A fitted model's guesses for real and hypothetical materials (not calculations).

* Rh (Fm-3m), dilute Sb solute: ML-r²SCAN E_sol relative to the pure solute element -0.50 eV
* orthorhombic La2AlPd2 (Pmc2_1): ML-r²SCAN ωp 2.68 eV
* orthorhombic Ti3OsO8 (Immm), neutral O vacancy, O-rich limit: ML-r²SCAN defect formation enthalpy ΔHf 4.08 eV
* Im-3m Cr(100) on P-4m2 AlInAs2(100) [zincblende (110)]: ML-r2SCAN+rVV10 with HSE06 band edges (remark: this method failed a lab check) φBn 0.55 eV
* zinc orthosilicate-II, K interstitial: an ML model of the study of a defect (r2SCAN, against HSE06's band edges, with one trapped carrier's self-interaction removed) (remark: further charges may be stable) defect formation energy (DFE) with EF at the center of the band gap, under defect-favoring growth conditions 3.78 eV
* orthorhombic dicalcium stannide (Pnma), Sn-site Si, defect formation energy minimized over growth conditions: ML-r2SCAN with HSE06 band edges (remark: further charges may be stable) defect formation energy E^f for a mid-gap Fermi level 0.03 eV
* rhombohedral Gd6Al8Fe2S23 (R-3c), temperature: 300 K: ML-r²SCAN κ_lat without phonon-isotope scattering 1.12 W/mK
* monoclinic CaGeIrS5 (C2/c): ML-r²SCAN (remark: without LO-TO splitting) highest optical phonon frequency at Γ 442 cm⁻¹